Estimates, from a fitted model

Table. ML-estimated band gap [electronvolts].
K6NbP3O | 1.62
CsPbI1.24Br1.76 | 2.21
SrYAgSe3 (space group Cmcm) | 2.24
Cd2Cu10Bi4S13 (space group I-43m) | 1.03
LaInS3 | 1.60
Pb4SBr6 | 2.76
H2InAsO5 | 4.31
BaCrAgO3 | 1.97